## NaSr3ScSbAsTe2 [P21/c], neutral Te vacancy, Te-rich
ML-r2SCAN+rVV10 results
E_f: 4.7 eV

## TeSe [Cmc2_1], neutral Se vacancy (V_Se), Se-rich
ML-r2SCAN results
E_f: 0.8 eV

## Bi2GeSe5 [P2_1/c], neutral Se vacancy (V_Se), Se-rich
ML-r2SCAN results
E_f: 1.0 eV

## Sc3SbS3 [I4_132], neutral S vacancy (V_S), S-rich
ML-r2SCAN results
E_f: 4.2 eV

## BaZnIn2 [Cmcm], neutral In vacancy (V_In), In-rich
ML-r2SCAN results
E_f: 1.1 eV

## IrFe2S4 [Fd-3m], neutral S vacancy (V_S), S-rich
ML-r2SCAN results
E_f: 2.4 eV

## NiGeO3 [R-3], neutral Ni vacancy (V_Ni), Ni-rich
ML-r2SCAN results
E_f: 5.1 eV

## PaNbAl2Zn4O12 [P2_12_12_1], neutral O vacancy (V_O), O-rich
ML-r2SCAN results
E_f: 5.1 eV